Fe(110) on B-ended VB2(0001) (aluminium diboride structure) was studied in ML-r2SCAN+rVV10 (remark: this method failed a lab check), where its work of separation W_sep equals 5.05 J m⁻².
Ag(001)/scheelite-type CaWO4(001) was studied in ML-r2SCAN+rVV10 (remark: this method failed a lab check), where its work of separation W_sep equals 0.47 J m⁻².
Nb(110)/K-terminated cubic perovskite-type KMgF3(001) was studied in ML-r2SCAN+rVV10 (remark: this method failed a lab check), where its work of separation W_sep equals 0.32 J m⁻².
Within ML-r2SCAN+rVV10, CuZn(110) on Li-ended LiAlO2(101) (γ-LiAlO2 structure) (remark: this method failed a lab check) is found to have a work of separation W_sep of 0.62 J m⁻².
Within ML-r2SCAN+rVV10, Sb(0001)/Sr-terminated orthorhombic perovskite-type SrHfO3(101) (remark: this method failed a lab check) is found to have a work of separation W_sep of 0.37 J m⁻².
TiAl(101)/SiC(110) (zinc blende type) was studied in ML-r2SCAN+rVV10 (remark: this method failed a lab check), where its work of separation W_sep equals 3.47 J m⁻².
CuAu(101)/BaO-terminated cubic perovskite-type BaZrO3(001) was studied in ML-r2SCAN+rVV10 (remark: this method failed a lab check), where its work of separation W_sep equals 0.80 J m⁻².
Ir(111) on C(0001) (graphite structure) was studied in ML-r2SCAN+rVV10 (remark: this method failed a lab check), where its work of separation W_sep equals 0.56 J m⁻².